These calculated values have been blurred a little, so none is exact.

Here the substitutional impurity energy on the gallium site in the bulk region of GaN, referenced to the principal interface site for Fe replacing Al or Ga at the interface of Al0.25Ga0.75N grown on GaN(0001) (areal density 2.85 × 10¹⁴ cm⁻²) is given by approximate DFT-r2SCAN as -0.02 eV.
With exchange and correlation described by approximate DFT-HSE06, the metastable (+4/+3) CTL below the CBM for a nitrogen substitutional on oxygen next to a magnesium vacancy in rock-salt magnesium oxide (remark: N_O–v_Mg(+3) can rearrange into a lower defect; N_O–v_Mg can rearrange into a lower defect) is 6.43 eV.
The approximate r2SCAN+rVV10 data give the work of separation for zinc-blende BN (110) grown on Cu2ZnGeS4 (001) as 0.40 J/m2.
Density functional theory with approximate DFT-r2SCAN puts the grain boundary segregation energy per defect for Σ9(114) Mo with O_i at both GB sites 1 and 3 at -2.43 eV.
Within approximate DFT-r2SCAN, the ΔE_seg (bulk Ge → interface) for Sn substituting for Ge or Si at the interface between Si0.5Ge0.5 and the Ge(001) substrate (areal density 1.55 × 10¹⁴ cm⁻²) (remark: the alloy is an ordered stand-in) comes to -0.02 eV.
Checked the approximate DFT-HSE06 metastable (+1/0) CTL below the CBM for Al on Zn's site next to Cl on Se's site in zinc-blende ZnSe (F-43m) (remark: the host may rearrange around Al_Zn–Cl_Se(0)) and got about 0.51 eV.
According to approximate DFT-r2SCAN, the (0/-1) CTL above the VBM for Mg on Si's site next to Mg on Si's site in alpha-quartz SiO2 (P3221) (remark: Mg_Si–Mg_Si can rearrange into a lower defect) equals about 1.7 eV.
The approximate r2SCAN+rVV10 prediction for the work of separation of K (110) on a Sn-terminated CaSnO3 (010) (orthorhombic perovskite type) substrate (remark: this method failed its lab check) is about 1.39 J/m2.
Property: CBM of ZnGa2O4 relative to FeSe2; system: ZnGa2O4 (100) on top of FeSe2 (101); approximate r2SCAN+rVV10 with HSE06 band edges value: about 0.0 eV.
The approximate DFT-r2SCAN result for the unrelaxed work of separation of a crystalline NbW/amorphous ZrO2 stack (remark: a learned potential made the glass) is 3.1 J/m2.
Our approximate HSE06 (VASP, unrelaxed, k points: 2) estimate of the energy of segregation from the bulk for the phosphorus impurity occupying silicon site 1 in plane 2, surrounded by 4 Si, at an amorphous Ti0.33Si0.67 contact on silicon (sample 3) is about -0.37 eV.
Note that the approximate r2SCAN with HSE06 band edges φ_Bp for crystalline Ru3W on amorphous Al2O3 with 2 O/nm² between them (remark: a learned potential made the glass; doubtful) is about 3.81 eV.
If you need the φ_Bn for a film of HgIn (10-14) on ZnIn2Se4 (100) (remark: this method failed a lab check: a barrier's change between two metals on one substrate), approximate r2SCAN+rVV10 with HSE06 band edges gives about 0.30 eV.
The migration barrier for 3D diffusion that approximate DFT-r2SCAN assigns to Mg_i diffusion in tetragonal strontium titanate (No. 140, charge state +2) is about 0.10 eV.
Entry for 1L MoS2 contacted by Ru (11-20): approximate r2SCAN+rVV10 unrelaxed work of separation W_sep = 2.08 J/m2.
Note on the CF/Mo0.25W0.75S2 vdW heterojunction: CBM of CF relative to Mo0.25W0.75S2 with approximate r2SCAN+rVV10 with HSE06 band edges is -0.5 eV.
If you need the energy of segregation from the bulk for the Sb-on-Ge defect in atomic layer 4 (site 3, next to 3 Ge and 1 Si atoms) of the Si0.5Ge0.5/amorphous Ti0.50(Si,Ge)0.50 junction, sample 9, approximate r2SCAN (VASP, relaxed, spin orbit: False) gives about -0.6 eV.
What does approximate PBE0 give for the (-2/-3) CTL above the VBM of a carbon substitutional on oxygen next to an yttrium substitutional on hafnium in baddeleyite-type hafnium oxide? 3.8 eV.
